## La4Ag6MnS10 in P-1
ML-r2SCAN shifted to the HSE06 gap results
estimated energy difference ΔE (absorption onset minus band gap): 0.30 eV

## CdMn3Br8 in R-3m
ML-r2SCAN+U+rVV10 shifted to the HSE06 gap results
estimated energy difference ΔE (absorption onset minus band gap): 0.72 eV

## Mg2PCO5 in Imma
ML-r2SCAN shifted to the HSE06 gap results
estimated energy difference ΔE (absorption onset minus band gap): 0.15 eV

## triclinic F7InK4 in P-1, triclinic
ML-r2SCAN shifted to the HSE06 gap results
estimated energy difference ΔE (absorption onset minus band gap): 0.31 eV

## NiB2C2 in Pna21
ML-r2SCAN shifted to the HSE06 gap results
estimated energy difference ΔE (absorption onset minus band gap): 0.28 eV

## cubic AsPRb6S6 in P213, cubic
ML-r2SCAN shifted to the HSE06 gap results
estimated energy difference ΔE (absorption onset minus band gap): 0.04 eV

## Na9GaS6 in P1
ML-r2SCAN shifted to the HSE06 gap results
estimated energy difference ΔE (absorption onset minus band gap): 0.06 eV

## monoclinic CoO8Se3Zn in C2, monoclinic
ML-r2SCAN+U shifted to the HSE06 gap results
estimated energy difference ΔE (absorption onset minus band gap): 0.12 eV

## rhombohedral Cl8CuMn3 in R-3m, rhombohedral
ML-r2SCAN+U+rVV10 shifted to the HSE06 gap results
estimated energy difference ΔE (absorption onset minus band gap): 0.15 eV

## tetragonal BaF8Tl2 in I422, tetragonal
ML-r2SCAN shifted to the HSE06 gap results
estimated energy difference ΔE (absorption onset minus band gap): 0.35 eV

## monoclinic CsPuSe3Sn in P21/m, monoclinic
ML-r2SCAN+rVV10 shifted to the HSE06 gap results
estimated energy difference ΔE (absorption onset minus band gap): 0.17 eV

## tetragonal Br4IIn3Tl2 in I-4, tetragonal
ML-r2SCAN+rVV10 shifted to the HSE06 gap results
estimated energy difference ΔE (absorption onset minus band gap): 0.11 eV

## trigonal AgMo2O8Sc in P-3m1, trigonal
ML-r2SCAN shifted to the HSE06 gap results
estimated energy difference ΔE (absorption onset minus band gap): 0.10 eV

## FrRb2Br3 in P-3m1
ML-r2SCAN+rVV10 shifted to the HSE06 gap results
estimated energy difference ΔE (absorption onset minus band gap): 0.04 eV

## cubic LuNbO6Ra2 in Fm-3m, cubic
ML-r2SCAN shifted to the HSE06 gap results
estimated energy difference ΔE (absorption onset minus band gap): 0.13 eV

## tetragonal La20O20S9Se6 in P4212, tetragonal
ML-r2SCAN shifted to the HSE06 gap results
estimated energy difference ΔE (absorption onset minus band gap): 0.31 eV

## monoclinic CuHfLiS3 in P21/m, monoclinic
ML-r2SCAN shifted to the HSE06 gap results
estimated energy difference ΔE (absorption onset minus band gap): 0.56 eV

## monoclinic B4LiN5 in P21/c, monoclinic
ML-r2SCAN shifted to the HSE06 gap results
estimated energy difference ΔE (absorption onset minus band gap): 0.22 eV

## HfZrRuPtSb2 in Pmm2
ML-r2SCAN shifted to the HSE06 gap results
estimated energy difference ΔE (absorption onset minus band gap): 0.64 eV

## HfSnGe8H24N2Cl6 in Cmc21
ML-r2SCAN+rVV10 shifted to the HSE06 gap results
estimated energy difference ΔE (absorption onset minus band gap): 0.11 eV

## trigonal ordered Sr0.5Ca0.5Ga2O4 in P-31m, trigonal
ML-r2SCAN shifted to the HSE06 gap results
estimated energy difference ΔE (absorption onset minus band gap): 0.04 eV

## trigonal Ba2HgO3 in P-3m1, trigonal
ML-r2SCAN shifted to the HSE06 gap results
estimated energy difference ΔE (absorption onset minus band gap): 0.31 eV

## Tl2CdMnCl6 in P-1
ML-r2SCAN+U shifted to the HSE06 gap results
estimated energy difference ΔE (absorption onset minus band gap): 0.53 eV

## monoclinic Ca2Ge3O8 in C2/m, monoclinic
ML-r2SCAN shifted to the HSE06 gap results
estimated energy difference ΔE (absorption onset minus band gap): 0.51 eV

## cubic Bi2CaTe4 in Fd-3m, cubic
ML-r2SCAN+rVV10 shifted to the HSE06 gap results
estimated energy difference ΔE (absorption onset minus band gap): 0.30 eV

## trigonal O7Pb2Rb2Si2 in P-3m1, trigonal
ML-r2SCAN shifted to the HSE06 gap results
estimated energy difference ΔE (absorption onset minus band gap): 0.17 eV

## orthorhombic Cl8LiTa3 in Cmce, orthorhombic
ML-r2SCAN shifted to the HSE06 gap results
estimated energy difference ΔE (absorption onset minus band gap): 0.05 eV

## trigonal ordered Rb0.75Na0.25MgAlF6 in P321, trigonal
ML-r2SCAN shifted to the HSE06 gap results
estimated energy difference ΔE (absorption onset minus band gap): 0.20 eV

## monoclinic Cr2Na2O6Ti in C2/m, monoclinic
ML-r2SCAN+U shifted to the HSE06 gap results
estimated energy difference ΔE (absorption onset minus band gap): 0.13 eV

## LiSnF5 in Immm
ML-r2SCAN shifted to the HSE06 gap results
estimated energy difference ΔE (absorption onset minus band gap): 0.48 eV

## monoclinic Ga4Se7Sr in P21/m, monoclinic
ML-r2SCAN shifted to the HSE06 gap results
estimated energy difference ΔE (absorption onset minus band gap): 0.19 eV

## monoclinic AsO3Tl in P21/c, monoclinic
ML-r2SCAN shifted to the HSE06 gap results
estimated energy difference ΔE (absorption onset minus band gap): 0.18 eV